All values below are estimates from a machine-learned model of what the named method would give, not calculations or measurements. Some random noise has been added.

For a system consisting of one W atom in an interstitial position and the Zn_Si substitutional defect in adjacent positions in the SiGe, ordered as zinc blende (the real alloy is random) lattice, the ML-predicted HSE06 pair dissociation energy (energy needed to split the neutral pair into isolated neutral defects) is 1.6 eV.
The entry for the first-neighbour pair formed by the Te_Ge substitutional defect and Co on the Ge sublattice in Ge (Fd-3m) records the ML-predicted HSE06 defect-pair binding energy (all species neutral, positive for attraction) as 1.8 eV.
Result for Ga substituting for Ge next to Na occupying one Si site in SiGe, ordered as zinc blende (the real alloy is random) (remark: all defects neutral), ML-predicted HSE06 level, binding energy: 0.93 eV.
The table lists the ML-predicted HSE06 binding energy (drop in energy from two distant neutral defects to one neutral pair) for the first-neighbour pair formed by the Ca-on-Si substitution and the Ru interstitial in silicon as 2.3 eV.
The binding energy of the added interstitial that ML-predicted HSE06 assigns to the complex formed when H at an interstitial site joins a vacancy decorated with four P on adjacent substitutional sites in germanium (remark: all defects neutral) is about 1.9 eV.
Density functional theory with ML-predicted HSE06 puts the binding energy for the H interstitial paired with a single Sr atom replacing Si at nearest-neighbour distance in silicon (remark: all defects neutral) at 2.5 eV.
Our ML-predicted HSE06 estimate of the pairwise binding energy for substitutional Pt on the Ge site in the first coordination shell of the Ga_Si substitutional defect in SiGe, ordered as zinc blende (the real alloy is random) (remark: all defects neutral) is about 0.2 eV.
This section concerns La occupying one Ge site next to Li on the Ge sublattice in SiGe, ordered as zinc blende (the real alloy is random), whose defect binding energy (pair and separate parts all uncharged, positive means bound) in ML-predicted HSE06 is 1.95 eV.
In ML-predicted HSE06, the cluster binding energy (isolated neutral vacancy and dopants minus the neutral cluster) associated with a single N2Be2V defect in Ge (Fd-3m) is 4.6 eV.
Note on interstitial Ag as a nearest neighbour of In substituting for Ge in germanium: association energy (energy released on pairing, with all species neutral) with ML-predicted HSE06 is 1.5 eV.
If ML-predicted HSE06 is used for an extra W atom between lattice sites in the first coordination shell of the Pt_i defect in SiGe (F-43m), the resulting complex binding energy (sum of the two neutral formation energies minus that of the neutral pair) is 0.8 eV.
The ML-predicted HSE06 value of the total association energy (energy released when the vacancy and all dopants come together, all species neutral) for the vacancy-centred N3V cluster in germanium is 5.42 eV.
In the ML-predicted HSE06 description of the 1NN complex of one Co atom in an interstitial position with one Be atom in place of a host Si atom in silicon (remark: all defects neutral), the defect-pair binding energy is about 2.4 eV.
In this work, the pair stabilization energy (energy saved by combining two neutral defects into a neutral complex) for substitutional Se on the Si site directly beside an extra Al atom between lattice sites in SiGe, ordered as zinc blende (the real alloy is random) at the ML-predicted HSE06 level is about 1.95 eV.
Q: What is the ML-predicted HSE06 neutral complex binding energy for the first-neighbour pair formed by F occupying one Si site and the Ru_i defect in SiGe, ordered as zinc blende (the real alloy is random)? A: 2.6 eV.
Note on the nearest-neighbour pair of a single Cu atom replacing Si and a substitutional vanadium atom in silicon: neutral-pair binding energy (positive when the pair is more stable than its separate neutral parts) with ML-predicted HSE06 is 1.7 eV.
System: Cd occupying one Ge site next to a substitutional Cu atom in germanium; functional: ML-predicted HSE06; binding energy (energy released when two neutral defects form a neutral pair): 0.90 eV.
Next is substitutional Ag next to interstitial Cu in germanium, where ML-predicted HSE06 puts the association energy (energy released on pairing, with all species neutral) at 0.90 eV.
